Neural-network predictions for materials that may not exist

At the ML-r²SCAN level, YAgAu4Al2 (P-3, trigonal) shows a bulk modulus B0 of 112 GPa. At the ML-r²SCAN level, Zr3Rh4Sb2 (F-43m, cubic) shows a bulk modulus B0 of 168 GPa. At the ML-r2SCAN+rVV10 level, glassy Zn0.63Ge0.22W0.15O1.52 (remark: a learned potential made the glass) shows a density ρ of 5.60 g/cm3. According to ML-HSE, the (100) Rb2HgSe surface (Fm-3m, cubic) (from the bulk band edges) has an ionization potential of 3.96 eV.